Estimates for ideal, clean interfaces

formula; method; remark; W_sep [J m-2]
Fm-3m Al(100) on Fm-3m YH2(111); ML-predicted r2SCAN+rVV10; -; 1.48
rhombohedral CuAlO2 (01-12)/cubic GaN (100); ML-predicted r2SCAN+rVV10; -; 1.89
P42/nmc Nb4O5(100) on P6/mmm YB2(10-11); ML-predicted r2SCAN+rVV10; -; 3.72
R32 Ni3S2(10-11) on Cmcm HfSi2(001); ML-predicted r2SCAN+rVV10; -; 2.02
NdCd (110)/ZrSe3 (001); ML-predicted r2SCAN+rVV10; this method failed a lab check: work of separation; 1.78
Nd2O2Se (0001)/ZnGeP2 (110); ML-predicted r2SCAN+rVV10; -; 0.79
SmRh (100)/MgV2O6 (10-1); ML-predicted r2SCAN+rVV10; this method failed a lab check: work of separation; 2.67
NdSe (100)/NdS2 (100); ML-predicted r2SCAN+rVV10; this method failed a lab check: work of separation; 1.51
BaSe (100)/AgAlTe2 (110); ML-predicted r2SCAN+rVV10; -; 0.45
Hf3Te2 (001)/Ti3O (10-11); ML-predicted r2SCAN+rVV10; -; 1.63
TiB2 (0001)/FeNi (001); ML-predicted r2SCAN+rVV10; -; 6.26
Imm2 Cu2GeTe3(101) on P42/nmc HfO2(101); ML-predicted r2SCAN+rVV10; this method failed a lab check: work of separation; 0.8